All values below are estimates from a machine-learned model of what the named method would give, not calculations or measurements. Some random noise has been added.

ML-predicted r2SCAN dopant segregation energy (positive if the dopant prefers the semiconductor interior to every interface site) for the B_Si substitutional defect at the interface of Si(001) with an overlayer of TaB2 (remark: an idealized interface): about -0.31 eV.
For the relaxed work of adhesion for the Au(111)/Nb-ended NbB2(0001) (aluminium diboride structure) interface after the addition of F at 0.85 monolayer coverage (remark: this method has passed no lab check, and failed one on pairs that react), the ML-predicted r2SCAN+rVV10 value is 0.5 J/m².
With the ML-predicted HSE06 functional, the pair binding strength (energy by which the neutral pair lies below its separate neutral constituents) for the nearest-neighbour pair of Te occupying one Si site and Y substituting for Si in Si works out to 3.02 eV.
Within the ML-predicted r2SCAN+rVV10 approximation, the relaxed separation energy per unit area for delafossite-type PtCoO2(11-20) coated with Fe(110), with a sheet density of 7.8e14 N atoms per cm² at the boundary (remark: this method has passed no lab check, and failed one on pairs that react) takes the value 2.7 J/m².
The trap binding energy (last interstitial only, all species neutral, positive if trapped) for a vacant site bordered by three Te in substitutional positions in silicon with an interstitial S atom attached, according to ML-predicted HSE06, is about 2.0 eV.
[ML-predicted r2SCAN+rVV10] The relaxed separation work (lower of the values for leaving the impurity on the film or on the substrate) for Ta(110) deposited over Si at a coverage of 0.62 ML on anti-rutile-type Ti2N(111) (remark: this method has passed no lab check, and failed one on pairs that react) is 2.7 J/m².
Question: For La(111) bonded to CaF2(110) (fluorite structure) with S at 1.30 monolayer coverage in between (remark: not checked against measurements), what is the relaxed separation work (lower of the values for leaving the impurity on the film or on the substrate) in ML-predicted r2SCAN? Answer: 1.1 J/m².
For the segregation energy per dopant atom of a substitutional P atom at the Pd2B/Si(001) interface (remark: an idealized interface), ML-predicted r2SCAN yields about -0.69 eV.
For reference, the ML-predicted HSE06 neutral complex binding energy for the 1NN complex of C at a site normally held by Te with a single Hf atom replacing Te in monolayer MoTe2 is about 0.8 eV.
System: interstitial Ru with a single Ba atom replacing Zn as its nearest neighbour in zinc-blende ZnS; functional: ML-predicted HSE06; binding energy (cost of moving the two defects far apart, all species neutral): 0.8 eV.
In the ML-predicted r2SCAN description of a single As atom replacing Ge at an interface site in the Gd3Si5/Ge(001) stack (remark: an idealized interface), the dopant segregation energy (best interface site relative to the semiconductor interior, negative if the interface is preferred) is about -2.0 eV.
Within the ML-predicted HSE06 approximation, the pair dissociation energy (energy needed to split the neutral pair into isolated neutral defects) for the 1NN complex of an interstitial Zn atom with N occupying one Si site in silicon takes the value 2.4 eV.
At the ML-predicted r2SCAN level, the segregation energy for Zr at an interstitial site at the boundary between Si(110) and a film of Pb (remark: an idealized interface) is -2.1 eV.
The dopant segregation energy (positive if the dopant prefers the semiconductor interior to every interface site) obtained with ML-predicted r2SCAN for the MoNi3 (relaxed from COD 1522820)/Ge(111) interface with a single Ru interstitial (remark: an idealized interface) is -1.5 eV.
At the ML-predicted HSE06 level, the defect-pair binding energy for the defect formed when a vacancy on the Si sublattice captures an interstitial Ni atom in orthorhombic Si2N2O (remark: all defects neutral) is 9.0 eV.
